Approximate values from a learned model for materials that may not exist (not simulated directly):

Na3GaF6 [Cm] was studied in ML-r2SCAN meta-GGA, where its r2SCAN band gap without spin-orbit coupling equals 6.70 eV.
Sr3TaF11 [Cmcm] was studied in ML-r2SCAN meta-GGA, where its r2SCAN band gap without spin-orbit coupling equals 5.92 eV.
Within ML-r2SCAN meta-GGA, Cs$_2$SBr$_4$ [I4/mmm, No. 139] is found to have a r2SCAN band gap without spin-orbit coupling of 2.18 eV.
Within ML-r2SCAN meta-GGA, YZnNa$_2$F$_7$ [Imm2, No. 44] is found to have a r2SCAN band gap without spin-orbit coupling of 5.54 eV.
Ba2Ca2P2O [I4/mmm] was studied in ML-r2SCAN meta-GGA, where its r2SCAN band gap without spin-orbit coupling equals 0.86 eV.
Pb$_2$Ce$_3$Ba$_5$Cs$_{10}$Se$_{20}$ [R3m, No. 160] was studied in ML-r2SCAN meta-GGA, where its r2SCAN band gap without spin-orbit coupling equals 0.67 eV.
Within ML-r2SCAN meta-GGA, CuK₂S₄Ta [I4/mmm] is found to have a r2SCAN band gap without spin-orbit coupling of 2.23 eV.
Within ML-r2SCAN meta-GGA, PrBiO$_3$ [P2$_1$2$_1$2$_1$, No. 19] (remark: 4f levels left out) is found to have a r2SCAN band gap without spin-orbit coupling of 3.28 eV.